## Ba<sub>4</sub>In<sub>2</sub>Te<sub>2</sub>Se<sub>5</sub> (P4/mbm), substitutional Tb on the Ba site (TbBa)
an ML model of the study of a defect (r²SCAN+rVV10, against HSE06's band edges, with one trapped carrier's self-interaction removed) results
remark: further charges may be stable
defect formation energy for a midgap Fermi level, minimized over the allowed atomic chemical potentials: 0.86 eV

## Ag2Al2Te3S (C2), Mn on Ag's site, in the growth that favours it most
ML-r²SCAN+rVV10 with HSE06 band edges results
remark: further charges may be stable
defect formation energy at mid-gap: 0.53 eV

## LaCrUO<sub>6</sub> (P-31c), substitutional F on the O site (FO), at the defect's most favorable μ limit
ML-r²SCAN with HSE06 band edges results
remark: further charges may be stable
defect formation energy at mid-gap: 0.09 eV

## CsNbGd<sub>2</sub>O<sub>6</sub> (Pmn2<sub>1</sub>), substitutional Si on the Gd site (SiGd), at the defect's most favorable μ limit
ML-r²SCAN with HSE06 band edges results
remark: further charges may be stable
defect formation energy at mid-gap: 0.77 eV